Values estimated by a neural network for possibly hypothetical materials (not calculations)

## Mn₂Tc₃Pd₅N₁₀ (Cmcm)
ML-r2SCAN results
bulk modulus: 221 GPa

## PbScVCl₆ (Pnma)
ML-r2SCAN+U+rVV10 results
mean electron mass: 4.6 m_e

## trigonal PdTe₂ (0001) on a cubic CoCr₂O₄ (111) substrate
ML-r2SCAN+rVV10 with HSE06 band edges results
remark: this method failed a lab check
electron barrier: 2.08 eV

## amorphous Hf₀.₆Ga₀.₄O₁.₈/monolayer MoS₂ heterojunction
ML-r2SCAN with hybrid band edges results
remark: a learned potential made the glass; this method failed a lab check
electron barrier: 1.72 eV